Machine-learning estimates, not calculations

With ML-DFT-r2SCAN, we obtain for Al migration by the interstitial mechanism in HfO2 (space group P21/c) (monoclinic, charge +1) a migration barrier of 2.65 eV.
With estimated DFT-r2SCAN, we obtain for diffusion of the Bi_C-Va_C complex in SiC (space group P63mc, hexagonal) (4H, neutral charge state) a migration barrier of 5.14 eV.
Calculations on rhenium diffusing interstitially in ZrSiO4 (space group I41/amd, tetragonal) (zircon-type, 2+ charge state) with estimated DFT-r2SCAN yield a migration barrier of 0.96 eV.
Calculations on diffusion of the Cu_Ge-Va_Ge complex in Ge (1+ charge state) with estimated DFT-r2SCAN yield a migration barrier of 0.83 eV.
Calculations on hafnium diffusing interstitially in ZnSe (2+ charge state) with ML-estimated DFT-r2SCAN yield a migration barrier of 1.26 eV.
With ML-DFT-HSE06, we obtain for diffusion of the Nb_Be-Va_Be complex in BeO (space group P63mc, hexagonal) (wurtzite, 1+ charge state) a migration barrier of 2.73 eV.
Calculations on diffusion of the N_O-Va_O complex in GeO2 (space group P42/mnm, tetragonal) (rutile, 1- charge state) with surrogate DFT-HSE06 yield a migration barrier of 3.84 eV.